Estimates, from a fitted model

Table. ML-estimated thermal conductivity λ [W/(m K)].
Hg₁₂B₂Te₈Se₇ 0.37
Cd₀.₅₅Hg₀.₄₅Te 1.1
Cr₃As 6.4
La₅Si₀.₈₄Sb₂.₁₆ 0.9
VTaNi 12
Cd0.07Hg0.93Te (space group F-43m) 1.1
NaVSe2 (space group R-3m) 2.1
Er₆NiSe₂ 2.7
Ti₀.₁Rh₀.₉₂₃Sb 6.2
Mg₅Al₂Sb₆ 2.8
KGaSi2O6 3.8
MoN₂ 56
Tl₃TmAs₂O₈ 1.2
BaCuO₂ (space group Pnma, #62) 2.7
K₂Er₂B₂TeO₁₀ 1.7
LaAgSeO 1.8
Sr₃In₆Sn₃As₂P₁₀ 1.9
KLaRu₂O₆ 4.3
Er₂Zr₂O₇ 1.9
BaSc₁.₉₈₂V₀.₀₁₈O₄ 3.3
SnPbSe2 1.0
AgSb₂ 17
Cu₃NbS₃.₇Se₀.₃ 3.2
ScNiP 6.8
GeO (space group R3m, #160) 6.5
Cu₁₂Bi₄S₁₃ 0.54
AlGaMnTe4 2.1
Nd3ScPt3CdP3 10
Sr₂Tl₆O₁₁ 2.1
AlKSe2 1.6
CdSb₂Si 4.7
Ag₄SnF₈ 0.70